These calculated values have been blurred a little, so none is exact

Q: What does approximate HSE06 give for substitutional Al on the Ga site with an empty N lattice site as its nearest neighbour in hexagonal GaN?
A: The binding energy in the neutral charge state is -0.5 eV.

Task: estimate the approximate HSE06 result for a complex of an empty Hf lattice site and the W-on-Hf substitution at nearest-neighbour separation in Hf0.5Zr0.5O2 in hafnia's polar orthorhombic form, with Hf and Zr in alternate (001) planes (remark: W_Hf–v_Hf can rearrange into a lower defect; v_Hf can rearrange into a lower defect; a level of W_Hf–v_Hf may be missing).
Answer: association energy for W_Hf(+1) + v_Hf(-4) → W_Hf–v_Hf(-3) 1.18 eV

Q: What does approximate HSE06 give for the nearest-neighbour pair of Ga at a site normally held by Si and the Sc_Si substitutional defect in 4H-SiC?
A: The complex binding energy, Ga_Si(-1) + Sc_Si(0) → Ga_Si–Sc_Si(-1) is 0.18 eV.

Task: estimate the approximate HSE06 result for Ti occupying one Al site and Si at a site normally held by Al side by side in α-Al2O3.
Answer: binding energy for Si_Al(+1) + Ti_Al(0) → Si_Al–Ti_Al(+1) 0.3 eV

Q: What does approximate HSE06 give for interstitial F next to interstitial F in diamond cubic Si in Fd-3m?
A: The binding energy (positive if they attract) (F_i(+1) + F_i(+1) → F_i–F_i(+2)) is -0.06 eV.

Q: What does approximate HSE06 give for the nearest-neighbour pair of Zr occupying one Hf site and interstitial O in baddeleyite-type HfO2?
A: The defect-pair binding energy for Zr_Hf(0) + O_i(0) → Zr_Hf–O_i(0) is 0.15 eV.

Task: estimate the approximate HSE06 result for the 1NN complex of a single In atom replacing Ga with Sn on the Ga sublattice in beta-Ga2O3 in C2/m.
Answer: binding energy (positive if they attract) (Fermi level at mid-gap) -0.23 eV

Task: estimate the approximate HSE06 result for the nearest-neighbour configuration of the S monovacancy and a vacancy on the Mo sublattice in bulk 2H-MoS2.
Answer: neutral complex dissociation energy 2.28 eV